{"formula": "MgGa₂SiN₄", "sg": "I4̄2m", "case": "substitutional oxygen impurity at the nitrogen site", "xc": "ML-DD-RSH-CAM", "remark": "further charges may be stable", "transition level above valence band (0/-1) [eV]": 4.9}
{"formula": "Ti₄Te₅Mo₂Se₁₀", "sg": "P2₁/m", "case": "missing titanium atom", "xc": "ML-DD-RSH-CAM", "remark": "further charges may be stable", "transition level above valence band (0/-1) [eV]": 0.2}
{"formula": "MgGeN2", "sg": "Pna21", "case": "Mg vacancy", "xc": "ML-DFT-HSE06", "remark": "further charges may be stable", "transition level above valence band (0/-1) [eV]": 1.3}
{"formula": "Cd3Mn2Te5", "sg": "I-4m2", "case": "Te vacancy", "xc": "ML-r²SCAN+rVV10 with HSE06 band edges", "remark": "further charges may be stable", "transition level above valence band (0/-1) [eV]": 1.8}
{"formula": "RbSi₃BP₄", "sg": "P2₁/m", "case": "interstitial phosphorus", "xc": "ML-r²SCAN with HSE06 band edges", "remark": "further charges may be stable", "transition level above valence band (0/-1) [eV]": 1.0}
{"formula": "Ge2TeSe", "sg": "R3m", "case": "F on Se's site", "xc": "ML-DFT-HSE06", "remark": "further charges may be stable", "transition level above valence band (0/-1) [eV]": 0.1}
{"formula": "Sr₂Zn₂As₃ (strontium zinc arsenide)", "sg": "C2/m", "case": "substitutional platinum impurity at the arsenic site", "xc": "ML-DFT-HSE06", "remark": "further charges may be stable", "transition level above valence band (0/-1) [eV]": 0.3}
{"formula": "monoclinic Ba₂BiSbO₆", "case": "substitutional carbon impurity at the antimony site", "xc": "ML-DFT-HSE06", "remark": "further charges may be stable", "transition level above valence band (0/-1) [eV]": 0.5}
{"formula": "Cu₂GaBS₄", "sg": "I4̄", "case": "substitutional hydrogen impurity at the sulfur site", "xc": "ML-r²SCAN with HSE06 band edges", "remark": "further charges may be stable", "transition level above valence band (0/-1) [eV]": 1.1}
{"formula": "Ag₂ZnSnS₄ (silver zinc tin sulfide)", "sg": "I4̄2m", "case": "substitutional nickel impurity at the tin site", "xc": "ML-r²SCAN with HSE06 band edges", "remark": "further charges may be stable", "transition level above valence band (0/-1) [eV]": 0.6}
{"formula": "MgDy₂S₄ (magnesium dysprosium sulfide)", "sg": "R3̄m", "case": "sulfur-on-dysprosium antisite", "xc": "ML-DFT-HSE06", "remark": "further charges may be stable; 4f levels left out", "transition level above valence band (0/-1) [eV]": 1.3}
{"formula": "AuPS₄", "sg": "P1̄", "case": "substitutional bromine impurity at the sulfur site", "xc": "ML-r²SCAN+rVV10 with HSE06 band edges", "remark": "further charges may be stable", "transition level above valence band (0/-1) [eV]": 1.4}
{"formula": "K₂Th₂O₅ (potassium thorium oxide)", "sg": "Pnna", "case": "potassium-on-thorium antisite", "xc": "ML-r²SCAN with HSE06 band edges", "remark": "further charges may be stable", "transition level above valence band (0/-1) [eV]": 1.0}
{"formula": "Ag2GeO3", "sg": "P212121", "case": "Al on Ge's site", "xc": "ML-r²SCAN with HSE06 band edges", "remark": "further charges may be stable", "transition level above valence band (0/-1) [eV]": 0.5}
{"formula": "Cr₂Pb(BO₃)₂F₂", "sg": "I4₁/amd", "case": "substitutional nitrogen impurity at the oxygen site", "xc": "ML-DFT-HSE06", "remark": "further charges may be stable", "transition level above valence band (0/-1) [eV]": 1.4}
{"formula": "chalcopyrite BeGeP₂", "case": "substitutional aluminum impurity at the germanium site", "xc": "ML-DFT-HSE06", "remark": "further charges may be stable", "transition level above valence band (0/-1) [eV]": 0.0}